Machine-learning estimates for materials that may not exist (not calculations):

B1 Ga7 Ge2 O14 (space group I2<sub>1</sub>2<sub>1</sub>2<sub>1</sub>, no. 24) | ML-DFT (r2SCAN) (remark: without LO-TO splitting) | top zone-centre optical mode: 1047 1/cm